Sn0.6Zr0.4O2 on top of SiGe
functional: ML-r2SCAN with hybrid band edges
remark: a learned potential made the glass; this method failed a lab check
electron barrier: -0.11 eV

Al0.5La0.5O1.29N0.14 on top of GaN
functional: ML-r2SCAN with hybrid band edges
remark: a learned potential made the glass; this method failed a lab check
electron barrier: 1.89 eV